Machine-learning estimates for real and hypothetical materials (not first-principles results).

Calculations on P-4m2 InGaP2(001) [zincblende (100)] on Pnma LaInO3(110) with ML-r2SCAN+rVV10 with HSE06 band edges yield a VBO (InGaP2 relative to LaInO3) of 2.38 eV.
Calculations on cubic Rb2S(110) with a rhombohedral LiRhO2(10-14) overlayer, coincidence cell 2 with ML-r2SCAN+rVV10 with HSE06 band edges yield a VBO (LiRhO2 relative to Rb2S) of 0.30 eV.
With ML-r2SCAN+rVV10 with HSE06 band edges, we obtain for α-GaF3(01-12) with a tetragonal Ca2ZnN2(001) overlayer, coincidence cell 2 a VBO (Ca2ZnN2 relative to GaF3) of 6.34 eV.
Calculations on hexagonal WSe2(0001) with a cubic ZnSe(111)A overlayer with ML-r2SCAN+rVV10 with HSE06 band edges yield a VBO (ZnSe relative to WSe2) of -0.03 eV.
With ML-r2SCAN+rVV10 with HSE06 band edges, we obtain for tetragonal CuInS2(103) with a cubic BN(111)B overlayer a VBO (BN relative to CuInS2) of -1.10 eV.
Calculations on cubic BN(110) with a cubic KCl(100) overlayer with ML-r2SCAN+rVV10 with HSE06 band edges yield a VBO (KCl relative to BN) of 0.25 eV.
Calculations on ReO3-type ScF3(110) with a Nowotny–Juza LiZnN(110) overlayer with ML-r2SCAN+rVV10 with HSE06 band edges yield a VBO (LiZnN relative to ScF3) of 5.26 eV.
With ML-r2SCAN+rVV10 with HSE06 band edges, we obtain for I4/mmm Ba4As2O(001) on R-3c Ga2O3(0001) a VBO (Ba4As2O relative to Ga2O3) of 3.69 eV.
With ML-r2SCAN+rVV10 with HSE06 band edges, we obtain for R-3m RbLuS2(0001) on R-3m RbTmS2(0001) (remark: 4f levels left out) a VBO (RbLuS2 relative to RbTmS2) of 0.09 eV.
Calculations on Ga4TiO8(20-1) (C2/m) with a hexagonal CrSi2(10-10) overlayer, coincidence cell 2 with ML-r2SCAN+rVV10 with HSE06 band edges yield a VBO (CrSi2 relative to Ga4TiO8) of 3.50 eV.
Calculations on tetragonal ScVO4(100) with an orthorhombic BaZnOS(110) overlayer with ML-r2SCAN+rVV10 with HSE06 band edges yield a VBO (BaZnOS relative to ScVO4) of 2.73 eV.
With ML-r2SCAN+rVV10 with HSE06 band edges, we obtain for P42/mnm MgF2(101) on P21/m Zn3Mo2O9(001), fit 2 a VBO (MgF2 relative to Zn3Mo2O9) of -2.72 eV.
With ML-r2SCAN+rVV10 with HSE06 band edges, we obtain for orthorhombic Sc2Se3(001) with a monoclinic NdSe2(100) overlayer (remark: 4f levels left out) a VBO (NdSe2 relative to Sc2Se3) of 0.15 eV.
With ML-r2SCAN+rVV10 with HSE06 band edges, we obtain for P-3m1 Ge2As2Te5(0001) on P42/mnm TiO2(101) a VBO (Ge2As2Te5 relative to TiO2) of 2.54 eV.
With ML-r2SCAN+rVV10 with HSE06 band edges, we obtain for tetragonal SnO2(100) with a β-Mg2Si(110) overlayer a VBO (Mg2Si relative to SnO2) of 3.47 eV.
With ML-r2SCAN+rVV10 with HSE06 band edges, we obtain for tetragonal SnO2(110) with a monoclinic BiVO4(010) overlayer a VBO (BiVO4 relative to SnO2) of 0.67 eV.